Estimates for ideal, clean interfaces

| crystal | method | remark | work of separation [J/m²] |
|---|---|---|---|
| Fm-3m YH2(111) on F-43m GaP(111)B | ML-r2SCAN+rVV10 | this method failed a lab check: work of separation | 2.06 |
| TiAl$_{3}$(001) on a tetragonal BaTiO$_{3}$(100) substrate | ML-r2SCAN+rVV10 | this method failed a lab check: work of separation | 2.04 |
| PtSn(10$\bar{1}$0) on a Hf$_{2}$S(10$\bar{1}$2) substrate | ML-r2SCAN+rVV10 | - | 2.82 |
| PtIn$_{2}$(111) on a Pd$_{7}$Se$_{2}$(001) substrate | ML-r2SCAN+rVV10 | - | 2.34 |
| ScGe$_{2}$(010) on a TmOI(001) substrate | ML-r2SCAN+rVV10 | this method failed a lab check: work of separation | 0.79 |
| MnPd(110) on a ZrTe(10$\bar{1}$0) substrate | ML-r2SCAN+rVV10 | - | 1.38 |
| TaMoN(001) on a TaNi$_{3}$(001) substrate | ML-r2SCAN+rVV10 | - | 2.55 |
| FeNi$_{3}$(100) on a Ta$_{2}$O$_{5}$(110) substrate | ML-r2SCAN+rVV10 | this method failed a lab check: work of separation | 1.55 |
| Cu(100) on a CoF$_{2}$(100) substrate | ML-r2SCAN+rVV10 | this method failed a lab check: work of separation | 0.75 |
| Pd$_{3}$Sn(100) on a TaP(001) substrate | ML-r2SCAN+rVV10 | - | 4.73 |
| Zr(0001) on a Ru(10$\bar{1}$1) substrate | ML-r2SCAN+rVV10 | - | 5.45 |
| InGaN$_{2}$(010) [wurtzite (10-10)] on a KI(100) substrate | ML-r2SCAN+rVV10 | - | 0.43 |